Estimates, from a fitted model

ML-estimated work function [eV]
CuAs3O9: 6.56
La₀.₁₅Sr₀.₈₅B₆: 2.82
BaSiSeF [P4/nmm, tetragonal]: 3.62
As0.2P0.8 [Im-3m]: 4.50
Eu0.02K0.98: 2.29
Cs2SeI6: 5.05
AgPd₅Pt₃: 5.25
CuInTe₆P₂: 5.12
Ba₀.₉₂Sr₀.₀₈TiO₃ [Pm3̄m, cubic]: 4.41
Bi₇Co₁₂Mg₂: 4.29
Ga₃ScC₃: 3.51
HMn₂O₄: 5.73
LaGe₆: 4.14
CrP₀.₈S₄Te₀.₂ [C2/m, monoclinic]: 5.18
RuGeSe: 4.80
Ce0.1B5.87Pr0.9: 2.69